Estimates, from a fitted model

For comparison, La₄Cu₃Ni₁₂Pd has an ML-estimated Debye temperature θ_D of 310 kelvins.
Na2MnFe3Cl13    ML-estimated formation enthalpy    -1.3 eV per atom